Machine-learning estimates, not calculations

According to ML-HSE06, the complex formed by a C-on-O substitution and a vanadium interstitial defect in quartz (SiO2) in P3221 (remark: shallow levels aren't counted) has a transition level above valence band (+2/+1) of 1.54 eV. At the surrogate HSE06 level, a Sc–Cr defect pair (Sc_Ga–Cr_i) in wurtzite GaN (remark: shallow levels aren't counted) shows a transition level above valence band (+3/+2) of 0.56 eV. At the surrogate HSE06 level, a vacancy–Fe defect pair (V_Si–Fe_i) in 3C-SiC (remark: shallow levels aren't counted) shows a transition level above valence band (+2/+1) of 0.66 eV. At the estimated HSE06 level, a Li–Zn defect pair (Li_Zr–Zn_Zr) in monoclinic ZrO2 in P21/c (remark: shallow levels aren't counted) shows a transition level above valence band (-1/-2) of 1.44 eV. At the ML-predicted HSE06 level, a N–Na defect pair (N_O–Na_i) in theta-Al2O3 (remark: shallow levels aren't counted) shows a transition level above valence band (+1/0) of 1.88 eV. At the ML-estimated HSE06 level, Sn on Mg's site next to Ti on Mg's site in MgO in Fm-3m (remark: shallow levels aren't counted) shows a transition level above valence band (-1/-2) of 6.5 eV. At the ML-HSE06 level, a K–Li defect pair (K_Sn–Li_Sn) in α-SnO in P4/nmm (remark: shallow levels aren't counted) shows a transition level above valence band (0/-1) of 0.17 eV. At the surrogate HSE06 level, interstitial Cu next to interstitial O in HfO2 in Pca21 (remark: shallow levels aren't counted) shows a transition level above valence band (+3/+2) of 0.62 eV. At the ML-HSE06 level, Ag on Ga's site next to Ti on Ga's site in β-Ga2O3 in C2/m (remark: shallow levels aren't counted) shows a transition level above valence band (+1/0) of 1.12 eV. At the ML-estimated HSE06 level, an O–vacancy defect pair (O_Ga–V_In) in InGaZnO4 in P2/m (ordered alloy) (remark: shallow levels aren't counted) shows a transition level above valence band (+1/0) of 0.92 eV. According to ML-estimated HSE06, an O–W defect pair (O_N–W_B) in cubic BN (remark: shallow levels aren't counted) has a transition level above valence band (0/-1) of 5.11 eV. According to surrogate HSE06, a vacancy–Na defect pair (V_Ge–Na_i) in diamond-cubic Ge (remark: shallow levels aren't counted) has a transition level above valence band (-2/-3) of 0.46 eV. At the estimated HSE06 level, a Be–Ga defect pair (Be_Si–Ga_Si) in beta-Si3N4 (remark: shallow levels aren't counted) shows a transition level above valence band (-2/-3) of 2.42 eV. According to surrogate HSE06, a Li–K defect pair (Li_In–K_i) in c-In2O3 (remark: shallow levels aren't counted) has a transition level above valence band (+1/0) of 0.72 eV. At the ML-predicted HSE06 level, a Te–F defect pair (Te_O–F_i) in ordered Hf0.5Zr0.5O2 in Pc (ordered alloy) (remark: shallow levels aren't counted) shows a transition level above valence band (+5/+3) of 1.13 eV. According to surrogate HSE06, an Al–Sc defect pair (Al_Ca–Sc_Ca) in fluorite CaF2 (remark: shallow levels aren't counted) has a transition level above valence band (+1/0) of 7.88 eV.